Surrogate-model predictions

formula & symmetry & case & functional & binding energy when E_F lies at mid-gap [eV] \\
\hline
HfO2 & Pca21 & one Cr atom in an interstitial position paired with one Ti atom in place of a host Hf atom at nearest-neighbour distance & ML-estimated HSE06 & 0.6 \\